Estimates for ideal, clean interfaces

Compound & Functional & Remark & Ideal work of separation [J/m²] \\
\hline
Fm-3m TiN(100) on Cmcm ScGe2(001) & ML-predicted r2SCAN+rVV10 & - & 1.3 \\
In(101)/Ir$_{3}$Si$_{4}$(100) & ML-predicted r2SCAN+rVV10 & - & 2 \\
TaN(11-20) (P-62m)/ZrSiO$_{4}$(110) & ML-predicted r2SCAN+rVV10 & this method failed a lab check: work of separation & 1.2 \\
GdScO$_{3}$(100)/Sr$_{2}$Ta$_{2}$O$_{7}$(010) & ML-predicted r2SCAN+rVV10 & - & 1.4 \\
Ni(110)/TaSb$_{2}$(10-1) & ML-predicted r2SCAN+rVV10 & - & 2.4 \\
P4/mmm TiAl(110) on R-3m B13C2(0001) & ML-predicted r2SCAN+rVV10 & - & 3.9 \\
DyH$_{2}$(111)/Pr(0001) & ML-predicted r2SCAN+rVV10 & - & 1.7 \\
FeSi(100)/Ba$_{2}$ZrO$_{4}$(001) & ML-predicted r2SCAN+rVV10 & - & 2 \\